Estimates from a network trained on simulations for known or invented materials

Formula, Symmetry, Functional, Remark, Result
Sn4Pt15Zn, "P4/mmm, No. 123", ML-DFT (r2SCAN), -, formation energy -0.39 eV per atom
TlScF6, "P21, No. 4", ML-r2SCAN+rVV10, -, mean electron effective mass 0.84 electron masses
Sn0.78125Ge0.21875/Ge on Si0.75Ge0.25(001), -, ML-HSE06 + SOC, this method failed a lab check, electron barrier from the first layer into the second 0.24 eV
"LaSc0.25In0.75O3/La0.5Bi0.5LuO3 heterojunction, pseudomorphic on LaInO3(001)", -, an ML model of a dielectric-dependent hybrid + SOC, this method failed a lab check, hole barrier from the first layer into the second -0.73 eV